Within ML-r2SCAN, Na6Y2Sb3As3Au2Se16 in P-1 is found to have an electronic permittivity of 8.00.
Within ML-r2SCAN with HSE06 band edges, the ZrNi2Si2/InGaP2 (001) metal-semiconductor junction (remark: this method failed a lab check) is found to have an electron barrier of 0.85 eV.
A Sm_{Ba} center in Ba11Ga14O32 in C2 (at the chemical potential limit most favorable to the defect) was studied in ML-r2SCAN with HSE06 band edges (remark: further charges may be stable), where its formation energy with Fermi level in mid gap equals -0.49 eV.
Ni15Pt2Rh in R-3m was studied in ML-HSE06, where its estimated band gap equals 0.00 eV.
amorphous As34Se34S32 was studied in ML-r2SCAN (remark: a learned potential made the glass), where its static dielectric constant equals 9.4.
the (012) K2Hf4Cu3O12 surface in P-1 was studied in ML-r2SCAN, where its ionization energy equals 4.73 eV.
The (110) surface of Sr3InGe5P in I4/mmm was studied in ML-r2SCAN, where its surface energy equals 0.56 J/m².
Within ML-r2SCAN with HSE06's shift, amorphous W47Al36La17 oxide (remark: a learned potential made the glass; this method failed a lab check) is found to have an estimated Tauc gap of 4.40 eV.
Ti3InN (100) (Pm-3m)/LiCl (100) (Fm-3m) was studied in ML-r2SCAN+rVV10 with HSE06 band edges (remark: this method failed a lab check), where its electron barrier equals 2.72 eV.
Within ML-r2SCAN+rVV10, a neutral Te vacancy in Ag2BeSiTe4 in I-42m (Te-rich) is found to have a formation energy of 1.74 eV.
the interface of In0.4375Ga0.5625P0.5625Sb0.4375 with InAsP (P fraction 0.875), coherently strained to (110)-oriented InP was studied in ML-HSE06 with spin–orbit coupling (remark: this method failed a lab check), where its hole barrier from the first layer into the second equals 0.59 eV.
Aluminum interstitial migration in AlPt in P4/mmm (path: the easiest) was studied in ML-r2SCAN on a learned potential's paths, where its migration barrier equals 0.50 eV.